Learned estimates of DFT results for known or invented materials (not simulated directly):

trigonal nickel dioxide (NiO₂) (P3̄m1, no. 164), chromium-on-nickel substitution (Cr_{Ni}) | an ML model of the study of a defect (r²SCAN+rVV10, against HSE06's band edges) (remark: further charges may be stable) | defect's formation energy in mid-gap, under the growth that favours it 0.9 eV
P-6m2 TaN(10-11) on Pm-3m HoMg(110) | ML-r²SCAN+rVV10 (remark: this method failed a lab check) | work of separation 3.3 J/m²
single-layer GaS/Sc(0001) interface | ML-r²SCAN+rVV10 with HSE06 band edges (remark: this method failed a lab check) | electron barrier 1.6 eV
SmRuIn (Pnma) | ML-DFT (r2SCAN) | plasma frequency 3.0 eV
PbTiO3/Ba0.5Sr0.5TiO3 on CaTiO3(001) | an ML model of a dielectric-dependent hybrid+SOC (remark: this method failed a lab check) | hole barrier from the first layer into the second 1.1 eV
MoOsIrB (R-3m) | ML-DFT (r2SCAN) | estimated band gap 0.0 eV
rhombohedral Sr₂Bi₄Hg₂Pt₅Au₂ (R3̄m, no. 166), (0001) slab | ML-DFT (r2SCAN) | adsorption energy of OOH by r2SCAN 3.9 eV
BiGaO₃/La₀.₅Bi₀.₅ScO₃ heterojunction, pseudomorphic on Sr₀.₅Pb₀.₅ZrO₃(001) | an ML model of a dielectric-dependent hybrid+SOC (remark: this method failed a lab check) | hole barrier from the first layer into the second 0.3 eV
triclinic Cd₁₇Mn₁₅O₄₈ (P1, no. 1) | ML-r²SCAN+U | shear modulus 52 GPa
amorphous 91.3SiO₂–8.7Al₂O₃ (mol%) | ML-DFT (r2SCAN) (remark: a learned potential made the glass) | formation energy -2.9 eV/atom
film of largely disordered BeW on amorphous ZrO₂ | ML-DFT (r2SCAN) (remark: a learned potential made the glass; this method failed a lab check) | effective work function 3.9 eV
amorphous Sb49Al42Ti9 oxide | an ML model of a learned potential | density 4.0 g/cm³
cubic TiN(100)/triclinic HfZrO₄(101) [baddeleyite (-101)] stack | ML-r²SCAN+rVV10 with HSE06 band edges (remark: this method failed a lab check) | electron barrier 1.0 eV
orthorhombic Ru₂Ag₂I₃Br₆ (Imm2, no. 44) | ML-r²SCAN+rVV10 | estimated band gap 0.0 eV
orthorhombic FeCo₂Sb₃ (Imm2, no. 44), (0 1 0) slab | ML-RPBE | adsorption energy of H by RPBE -0.3 eV
TiN(001) on top of fluorite-type SrF₂(110) | ML-r²SCAN+rVV10 (remark: this method failed a lab check) | work of separation 0.7 J/m²